Surrogate-model predictions for real and hypothetical materials (not simulated directly):

[ML-DFT-r2SCAN] zircon-type AsO4Tb, (110) surface: position of filled surface states above the valence band edge = 0.439 eV
[ML-DFT-r2SCAN] Bi2Cu2GeSiZr2 in No. 115: C33 = 132 GPa